* monoclinic K2CdLa6O11 (space group C2/c), (010) slab, from the bulk band edges: ML-r²SCAN electron affinity 0.39 eV
* tetragonal Cu5ZnNi2 (space group I4_1/amd): ML-r²SCAN lowest plasmon 10.6 eV
* trigonal Cs3Na2CeF9 (space group P-3m1): ML-r2SCAN shifted to the HSE06 gap Abbe number 50.8
* AlAs0.375Sb0.625/Zn0.125Cd0.875S0.625Se0.375 interface on CdS0.5625Se0.4375(110): ML-HSE06 with spin–orbit coupling estimated first layer's gap 1.48 eV
* monoclinic ordered Ba3BiP0.5As0.5 (space group P2_1/c): ML-r2SCAN with spin–orbit coupling conduction spin splitting 0.0 meV
* monoclinic Ba2Pt6InSi (space group C2/m): ML-r²SCAN elastic constant (C13) 86 GPa
* monoclinic V3O7F2 (space group C2): ML-r²SCAN volume 14.2 Å³ per atom
* Ca2Al (space group I4/mcm): ML-r²SCAN sunlight absorbed by an opaque piece 32.0 %